README: all listed values are machine-learned estimates of what the stated method would give and should not be cited as calculations or measurements. Some random noise has been added.

The segregation energy (negative when the best interface site is more stable than a site inside the semiconductor) that estimated r2SCAN assigns to an extra N atom between lattice sites sitting between the V5Si3 film and the SiGe(110) surface (remark: an idealized interface) is -2.2 eV.
Method: estimated HSE06; property: neutral binding energy (referenced to the two isolated neutral defects, positive if pairing is favoured); structure: S occupying one Ge site directly beside Al substituting for Ge in SiGe, ordered as zinc blende (the real alloy is random); value: 1.29 eV.
With exchange and correlation described by estimated HSE06, the binding energy (neutral pair relative to its separate neutral parts, positive if bound) for the nearest-neighbour configuration of F at an interstitial site and Cr at a site normally held by W in bulk 2H-WS2 is 0.65 eV.
Going by estimated HSE06, the trapping energy (energy released when the neutral cluster binds one more neutral interstitial) for the defect in Si (Fd-3m) made by adding the Na_i defect to a single N2V defect should be about 3.2 eV.
Estimated HSE06 puts the neutral binding energy (referenced to the two isolated neutral defects, positive if pairing is favoured) for a defect pair in SiGe, ordered as zinc blende (the real alloy is random) with one vanadium atom in place of a host Ge atom next to Hf on the Si sublattice at 2.1 eV.
What does estimated r2SCAN give for the work of separation (relaxed, with the impurity staying on whichever surface gives the lower energy) of an interface holding C at a coverage of 1/3 ML between Al(001) and MgO(001) (rock salt structure) (remark: not checked against measurements)? 0.54 J/m².
Evaluating the interfacial dopant segregation energy for the Ta interstitial at an interface site in the Ir/Si(111) stack (remark: an idealized interface) with estimated r2SCAN gives -2.30 eV.
Estimated r2SCAN | a single F interstitial located at the Si(001)/Ni2Ga3 (relaxed from COD 7221118) boundary (remark: an idealized interface) | segregation energy (final minus initial energy as the dopant leaves the semiconductor interior for the best interface site) | -1.2 eV
For the neutral-state binding energy of the nearest-neighbour pair of a substitutional Ti atom and the C interstitial in Ge, estimated HSE06 yields about 2.11 eV.
Estimated r2SCAN puts the separation energy per unit area (after relaxation, impurity kept on the side that minimizes the energy) for a film of Sn(100) on β-YF3-type YF3(010) with 1.17 ML of Mg at the interface (remark: not checked against measurements) at 0.60 J/m².
The short answer is that the estimated HSE06 binding energy (drop in energy from two distant neutral defects to one neutral pair) for the first-neighbour pair formed by the H_Ge substitutional defect and an interstitial vanadium atom in SiGe, ordered as zinc blende (the real alloy is random) is 2.95 eV.
The predicted impurity-modified work of separation for a film of Sb(0001) on Sr-ended cubic perovskite-type SrMoO3(001) with a sheet density of 1.1e15 S atoms per cm² at the interface (remark: not checked against measurements), using estimated r2SCAN, is 0.5 J/m2.
With the estimated HSE06 functional, the neutral-pair binding energy (positive when the pair is more stable than its separate neutral parts) for a pair of adjacent defects in GaSb comprising a single Li atom replacing Ga and Cl at a site normally held by Sb works out to about 2.6 eV.
If estimated r2SCAN is used for Al-ended 312 MAX-type Ti3AlC2(0001) coated with Ir(111), with 7.0e14 H atoms per square centimetre at the boundary (remark: not checked against measurements), the resulting separation energy per unit area (after relaxation, impurity kept on the side that minimizes the energy) is 3.4 J/m².
Note that the estimated HSE06 neutral-pair binding energy for a complex of a single Cr atom replacing Si and a single Y atom replacing Si at nearest-neighbour separation in Si is about 2.57 eV.
